Within ML-DFT-HSE06, MgPtTeO6 in P312 is found to have a predicted band gap Eg of 3.86 eV.

a-Hf0.76Sc0.15La0.09O1.88 was studied in ML-r2SCAN+rVV10 (remark: a learned potential made the glass), where its density equals 8.45 g/cc.

Within ML-DFT-r2SCAN, AlCuGeSiP4 in I-4, no. 82 (temperature: 300) is found to have an isotopically pure average lattice thermal conductivity at room temperature (r2SCAN, BTE) of 33 W/(m·K).

K2TiSi6O15 in P21 was studied in ML-DFT-r2SCAN, where its shear modulus equals 39.4 GPa.